Machine-learning estimates, not calculations

{"compound": "β-Si3N4", "system": "Fe_Si-Ge_Si pair", "method": "ML-HSE06", "fixed-charge binding energy for Fe_Si(+1) + Ge_Si(0) → Fe_Si–Ge_Si(+1) [eV]": 0}
{"compound": "4H-SiC", "system": "nearest-neighbor pair of a V_C vacancy and a Nb atom occupying a Si site", "method": "ML-predicted HSE06", "remark": "shallow levels aren't counted", "position of the +2/+1 level above the VBM [eV]": 0.5}
{"compound": "polar orthorhombic HfO2", "system": "Fe atom occupying a Hf site paired with Fe on the Hf site", "method": "ML-estimated HSE06", "binding energy of the complex formed via Fe_Hf(-1) + Fe_Hf(-1) → Fe_Hf–Fe_Hf(-2) [eV]": 0.03}
{"compound": "cubic Sc2O3", "space_group": "Ia-3", "system": "V_O-Cl_i pair", "method": "ML-estimated HSE06", "remark": "shallow levels aren't counted", "transition level above valence band (+2/+1) [eV]": 2.78}
{"compound": "diamond", "system": "Re interstitial carrying total charge +3", "method": "ML-estimated r2SCAN", "migration barrier [eV]": 3.31}
{"compound": "B1 MgO", "system": "extra, interstitial H atom beside C in place of one O atom", "method": "estimated HSE06", "remark": "shallow levels aren't counted", "position of the +3/+1 level above the VBM [eV]": 1.7}
{"compound": "wurtzite GaN", "system": "Cl-on-N substitution immediately neighbouring the V_Ga defect", "method": "ML-HSE06", "remark": "shallow levels aren't counted", "ε(+1/0) above the valence band maximum [eV]": 1.01}
{"compound": "m-ZrO2", "system": "Mg_Zr-Na_i complex", "method": "surrogate HSE06", "energy released by the reaction Mg_Zr(-2) + Na_i(+1) → Mg_Zr–Na_i(-1) [eV]": 1.07}
{"compound": "silicon", "system": "complex of Al substituting for Si and a Na_i interstitial", "method": "estimated HSE06", "complex binding energy with E_F at the valence band's top [eV]": 0.57}
{"compound": "hexagonal BN", "system": "complex of rhenium at a boron site and a beryllium atom at an interstitial site", "method": "surrogate HSE06", "remark": "shallow levels aren't counted", "+2/+1 level, VBM-referenced [eV]": 1.83}
{"compound": "corundum (Al2O3)", "system": "empty Al lattice site directly beside the P_O substitutional defect", "method": "ML-estimated HSE06", "binding energy (positive if they attract) (P_O(+3) + v_Al(-1) → P_O–v_Al(+2)) [eV]": 7.16}
{"compound": "α-quartz SiO2", "space_group": "P3221", "system": "substitutional Mg on the Si site immediately neighbouring Ba at a site normally held by Si", "method": "ML-predicted HSE06", "remark": "shallow levels aren't counted", "thermodynamic 0/-1 level above the valence band [eV]": 3.06}